Machine-learning estimates, not calculations

{"formula": "RuAl(110)/BaPd(010) interface", "xc": "estimated r2SCAN+rVV10", "work of interfacial separation [J m-2]": 1.88}